Task: estimate the ML-r²SCAN+rVV10 and r²SCAN result for BaYCuTe2Se [Cmcm].
Answer: mean polar LO phonon energy 20.9 meV

Task: estimate the ML-DFT (r2SCAN) result for CdLiAsO₄ [Pna2₁].
Answer: mean polar LO phonon energy 54.0 meV

Task: estimate the ML-DFT (r2SCAN) result for RaHfF6 [R-3].
Answer: mean polar LO phonon energy 33.8 meV

Q: What does ML-DFT (r2SCAN) give for Li2SiO3 [Cmc21]?
A: The mean polar LO phonon energy is 94.3 meV.

Q: What does ML-DFT (r2SCAN) give for WRhLaO₆ [P1]?
A: The mean polar LO phonon energy is 53.0 meV.

Task: estimate the ML-r²SCAN+rVV10 and r²SCAN result for Ca₃SbP [Pnma].
Answer: mean polar LO phonon energy 23.6 meV

Task: estimate the ML-r²SCAN+rVV10 and r²SCAN result for CuLaMgTe₃ [Cmcm].
Answer: mean polar LO phonon energy 21.3 meV

Q: What does ML-r²SCAN+rVV10 and r²SCAN give for In₂HgTe₂O₂ [C2]?
A: The mean polar LO phonon energy is 26.7 meV.

Q: What does ML-DFT (r2SCAN) give for Sr3Ta2BAsC4O15 [P212121]?
A: The mean polar LO phonon energy is 49.5 meV.

Q: What does ML-DFT (r2SCAN) give for Ho(SO3)F [P21/c]?
A: The mean polar LO phonon energy is 52.1 meV.

Task: estimate the ML-DFT (r2SCAN) result for Ca3HfTh2N6 [P312].
Answer: mean polar LO phonon energy 62.6 meV

Task: estimate the ML-DFT (r2SCAN) result for WZnSn₂O₆ [P-43m].
Answer: mean polar LO phonon energy 44.9 meV

Task: estimate the ML-DFT (r2SCAN) result for SrCaMgSi2O7 [P21].
Answer: mean polar LO phonon energy 49.4 meV

Q: What does ML-r²SCAN+rVV10 and r²SCAN give for CsAs [P2₁2₁2₁]?
A: The mean polar LO phonon energy is 12.0 meV.

Task: estimate the ML-DFT (r2SCAN) result for RuMg₂H₄ [Cmcm].
Answer: mean polar LO phonon energy 45.7 meV

Task: estimate the ML-r²SCAN+rVV10 and r²SCAN result for cesium tin chloride [Pnma].
Answer: mean polar LO phonon energy 23.2 meV